Learned estimates of DFT results for materials that may not exist

ML-r2SCAN+rVV10 run on rhombohedral NaYS₂(0001) covered by MAX-phase Ti₂AlN(0001) finished: interface dipole = 1.88 eV
ML-r2SCAN+rVV10 run on tetragonal Cu₂CdSiTe₄(103) covered by rhombohedral MoS₂(0001) finished: interface dipole = -0.06 eV
ML-r2SCAN+rVV10 run on cubic CdTe(110) covered by cubic LuS(100) finished: interface dipole = -1.85 eV
ML-r2SCAN+rVV10 run on monoclinic HgCdO₂(100) covered by cubic LiCl(100) finished: interface dipole = 0.04 eV
ML-r2SCAN+rVV10 run on cubic Ge(100) covered by tetragonal Ti₅Si₄(001), coincidence cell 3 finished: interface dipole = -0.79 eV
ML-r2SCAN+rVV10 run on C2/m Sr2Ru3O10(100) on P42/m PdS(001) finished: interface dipole = -1.56 eV
ML-r2SCAN+rVV10 run on Pm-3m RbAu(110) on Pn-3m Cu2O(110) finished: interface dipole = -1.58 eV
ML-r2SCAN+rVV10 run on cubic La₂Hf₂O₇(110) covered by fcc Au(111) finished: interface dipole = 1.26 eV
ML-r2SCAN+rVV10 run on cubic Si(111) covered by cubic ScPt₃(111), coincidence cell 3 finished: interface dipole = 0.00 eV
ML-r2SCAN+rVV10 run on I4/mmm VNi3(101) on Fm-3m MgO(100) finished: interface dipole = 2.35 eV
ML-r2SCAN+rVV10 run on trigonal CaMg₂N₂(0001) covered by hexagonal LiO(112̄0) finished: interface dipole = 0.08 eV
ML-r2SCAN+rVV10 run on hexagonal GaN(112̄0) covered by L12 Ni₃Si(100) finished: interface dipole = 0.44 eV
ML-r2SCAN+rVV10 run on cubic ScNiSb(110) covered by cubic Rb₃AuO(100) finished: interface dipole = -2.30 eV
ML-r2SCAN+rVV10 run on cubic TlBr(110) covered by cubic ScF₃(110) finished: interface dipole = 2.10 eV
ML-r2SCAN+rVV10 run on CaPbO₃(121) (Imma) covered by tetragonal MoO₂(100) finished: interface dipole = 1.27 eV
ML-r2SCAN+rVV10 run on rhombohedral Bi₂GeTe₄(0001) covered by hexagonal NbN(101̄0) finished: interface dipole = 0.41 eV